Estimates only: a machine-learned model predicted what each named method would give, and no value below is a calculation or measurement. Some random noise has been added.

If you need the binding energy E$_{b}$ (energy released on pairing) for neutral pair from neutral constituents for Pd on Zn's site next to interstitial C in wurtzite ZnO (P63mc), surrogate HSE06 gives about 3.7 eV.
The surrogate HSE06 binding energy (positive if they attract) (between neutral defects) for a pair made of Nb at the B position and the N vacancy (NbB–VN) in h-BN (P6_3/mmc) is 4.70 eV.
The surrogate HSE06 functional places the pairing energy for neutral defects (positive means attraction) for a defect pair of Zn in an interstitial position and Zr in an interstitial position in fluorite CeO2 at 0.64 eV.
The predicted total cluster binding energy for the GaBi3V cluster in diamond-cubic Ge (Fd-3m) (remark: all defects neutral), using surrogate HSE06, is 5.1 eV.
The value we adopt for the surrogate r²SCAN segregation energy per dopant atom of Pd at an interstitial site placed at the La5Si3-on-Si (001) interface (remark: an idealized interface) is about -2.2 eV.
We consider substitutional In on the Si site where a-Si0.9Ge0.1O2 meets Si (001) (remark: an idealized interface; a learned potential made the glass), for which the surrogate r²SCAN dopant segregation energy (positive if the dopant prefers the semiconductor interior to every interface site) is -1.00 eV.
If you need the relaxed separation work (lower of the values for leaving the impurity on the film or on the substrate) for the Sb (0001)/SrF2 (111) (fluorite structure) interface after the addition of Cl at 1.75 monolayer coverage (remark: this method failed a lab check: a work of adhesion's change between two substrates), surrogate r2SCAN+rVV10 gives 0.21 J/m2.
Turning to the Ru adatom immediately neighbouring a single Al adatom in 1L WSe2, the surrogate HSE06 binding energy (energy released when two neutral defects form a neutral pair) amounts to about 2.09 eV.
For Ru (0001) on B-ended ScB2 (11-21) (aluminium diboride structure) with a sheet density of 4.8e14 Cl atoms per cm² where the two meet (remark: this method has passed no lab check, and failed one on pairs that react), the surrogate r2SCAN+rVV10 work of separation (relaxed, with the impurity staying on whichever surface gives the lower energy) is 1.0 J/m2.
Note on the La (fcc)/Ge (110) heterointerface hosting one C atom in place of a host Ge atom (remark: an idealized interface): best-site segregation energy (interface minus semiconductor interior) with surrogate r²SCAN is -0.8 eV.
Note that the surrogate HSE06 binding energy of the added interstitial for the Al4V complex in diamond-cubic Ge (Fd-3m) with the O_i defect attached (remark: all defects neutral) is 4.5 eV.
The surrogate HSE06 prediction for the pairing energy (neutral pair from neutral constituents, energy cost of separating the pair) of interstitial Ag next to interstitial F in C (Fd-3m) is 4.53 eV.
For a vacancy decorated with two As and one Se on adjacent substitutional sites in Ge (remark: all defects neutral), the overall binding energy expected from surrogate HSE06 is about 5.1 eV.
The surrogate HSE06 prediction for the Eb (neutral defects, positive means attraction) of the Cr-Fe pair (Cr_i–Fe_i) in Ge is about 1.6 eV.
